Approximate values from a learned model

[ML-r²SCAN+rVV10] film of Cmcm TiSi2(010) on Fm-3m TmN(100) (remark: this method failed a lab check): work of separation = 1.81 J/m²